Surrogate-model predictions for materials that may not exist (not calculations).

[ML-DFT (r2SCAN)] rhombohedral La2Ir3Zn [R-3m]: bulk elastic modulus = 152 GPa
[ML-r2SCAN+rVV10] monoclinic Pb3BiAuSeS4 [Cc]: bulk elastic modulus = 37.9 GPa
[ML-DFT (r2SCAN)] Sr2MoOs3 [P63/mmc]: bulk elastic modulus = 132 GPa
[ML-r2SCAN+U] Sr4TiMo3O12 [P2/m]: bulk elastic modulus = 184 GPa
[ML-DFT (r2SCAN)] Hf2NbO6 [P21/c]: bulk elastic modulus = 204 GPa
[ML-r2SCAN+D4] CsTlZnF4 [P21/m]: bulk elastic modulus = 24.6 GPa
[ML-DFT (r2SCAN)] rhombohedral Ti9MnCr2Te12S6 [R-3]: bulk elastic modulus = 45.8 GPa
[ML-DFT (r2SCAN)] Hf12O23 [Cm]: bulk elastic modulus = 197 GPa
[ML-DFT (PBEsol)] cubic Hf7Zr2N9 [Fm-3m]: bulk elastic modulus = 284 GPa
[ML-r2SCAN+rVV10] monoclinic BiScO2 [C2/c]: bulk elastic modulus = 117 GPa
[ML-DFT (r2SCAN)] orthorhombic Zn2GaGeCN5 [C2221]: bulk elastic modulus = 158 GPa
[ML-DFT (r2SCAN)] rhombohedral MoHg7As7P6 [R3]: bulk elastic modulus = 21.5 GPa
[ML-DFT (r2SCAN)] tetragonal Li2AlBiB2As2N8 [I-4]: bulk elastic modulus = 156 GPa
[ML-r2SCAN+rVV10] hexagonal ZnHfS [P63/mmc]: bulk elastic modulus = 103 GPa
[ML-DFT (PBEsol)] trigonal MnLa2C [P-3m1]: bulk elastic modulus = 59 GPa
[ML-DFT (r2SCAN)] tetragonal Ra7Cu10BiO18 [P4/mmm]: bulk elastic modulus = 102 GPa
[ML-r2SCAN+U+rVV10] orthorhombic Ni4As2O9 [Pbcn]: bulk elastic modulus = 177 GPa
[ML-DFT (r2SCAN)] tetragonal CrNi2Pd [P4/mmm]: bulk elastic modulus = 180 GPa
[ML-r2SCAN+rVV10] monoclinic TbInS3 [P21]: bulk elastic modulus = 55 GPa
[ML-DFT (r2SCAN)] Si6Mo2CoBe3 [P-3m1]: bulk elastic modulus = 177 GPa
[ML-r2SCAN+rVV10] orthorhombic CH7ClMgTa2O6 [Pnma]: bulk elastic modulus = 37.2 GPa
[ML-r2SCAN+rVV10] CaCu2O4 [P4/mnc]: bulk elastic modulus = 80 GPa
[ML-DFT (r2SCAN)] orthorhombic LaNi3CuZn [Amm2]: bulk elastic modulus = 127 GPa
[ML-r2SCAN+rVV10] Ga8Ge2ZnMoTe12 [C2/m]: bulk elastic modulus = 31.5 GPa
[ML-DFT (r2SCAN)] tetragonal CaAgZn [P-42m]: bulk elastic modulus = 50.6 GPa
[ML-DFT (r2SCAN)] cubic Rb2ScPrO4 [F-43m]: bulk elastic modulus = 70 GPa
[ML-r2SCAN+rVV10] monoclinic Ba6GeSb3Se2 [C2/m]: bulk elastic modulus = 33.0 GPa
[ML-r2SCAN+rVV10] orthorhombic CaSc2Te4 [Imma]: bulk elastic modulus = 44.0 GPa
[ML-DFT (r2SCAN)] orthorhombic Mg14CrSn [Amm2]: bulk elastic modulus = 42.3 GPa
[ML-DFT (r2SCAN)] trigonal Ca2PdAu6 [P-3m1]: bulk elastic modulus = 100 GPa
[ML-DFT (r2SCAN)] BaCrHfO6 [P-1]: bulk elastic modulus = 62 GPa
[ML-r2SCAN+rVV10] monoclinic Ti10Ga3Sb2I [C2/m]: bulk elastic modulus = 114 GPa